Estimates from a network trained on simulations for known or invented materials:

According to ML-r2SCAN+rVV10, CuAu (101)/B-terminated ReB₂ (0001) (remark: this method failed a lab check) has an interface separation energy of 2.1 J/m^2.
At the ML-r2SCAN+rVV10 level, Fe (110)/CaWO₄ (001) (remark: this method failed a lab check) shows an interface separation energy of 1.1 J/m^2.
According to ML-r2SCAN+rVV10, Sb (0001)/VN (001) (remark: this method failed a lab check) has an interface separation energy of 0.6 J/m^2.
At the ML-r2SCAN+rVV10 level, CuZn(110) on Li3PO4(110) (lithiophosphate structure) (remark: this method failed a lab check) shows an interface separation energy of 0.4 J/m^2.
According to ML-r2SCAN+rVV10, Pt (001)/WB (112) (remark: this method failed a lab check) has an interface separation energy of 4.7 J/m^2.
At the ML-r2SCAN+rVV10 level, Na (110)/TeO₂ (101) (remark: this method failed a lab check) shows an interface separation energy of 1.5 J/m^2.
At the ML-r2SCAN+rVV10 level, V (110)/quartz-type GeO₂ (0001) (remark: this method failed a lab check) shows an interface separation energy of 3.5 J/m^2.
According to ML-r2SCAN+rVV10, V (110)/O-terminated PdCoO₂ (0001) (remark: this method failed a lab check) has an interface separation energy of 5.4 J/m^2.
According to ML-r2SCAN+rVV10, TiAl (101)/Y₂SiO₅ (−111) (remark: this method failed a lab check) has an interface separation energy of 1.4 J/m^2.
According to ML-r2SCAN+rVV10, Sb (0001)/Sn-terminated CaSnO₃ (010) (remark: this method failed a lab check) has an interface separation energy of 0.6 J/m^2.
According to ML-r2SCAN+rVV10, CuZn (110)/Ti₂N (101) (remark: this method failed a lab check) has an interface separation energy of 2.7 J/m^2.
According to ML-r2SCAN+rVV10, Ga (010)/rutile-type GeO₂ (110) (remark: this method failed a lab check) has an interface separation energy of 1.3 J/m^2.
At the ML-r2SCAN+rVV10 level, Cd(0001) on B-ended Ta2B(001) (CuAl2 structure) (remark: this method failed a lab check) shows an interface separation energy of 2.0 J/m^2.
According to ML-r2SCAN+rVV10, La (111)/Li-terminated LiAlO₂ (101) (remark: this method failed a lab check) has an interface separation energy of 1.1 J/m^2.
At the ML-r2SCAN+rVV10 level, Nb(110) on TiSi2(001) (C49 structure) (remark: this method failed a lab check) shows an interface separation energy of 4.2 J/m^2.
At the ML-r2SCAN+rVV10 level, Os (0001)/TiB (210) (remark: this method failed a lab check) shows an interface separation energy of 5.1 J/m^2.